* Ag2MgGeS4 (space group I-4), Ag on Mg's site: ML-HSE06 (remark: further charges may be stable) transition level above valence band (+1/0) 0.01 eV